Estimates for ideal, clean interfaces

{"compound": "Sb(0001) on a HfSiO4(101) (zircon type) substrate", "method": "ML-estimated r2SCAN+rVV10", "remark": "this method failed a lab check: a work of adhesion's change between two substrates", "separation work [J m-2]": 0.45}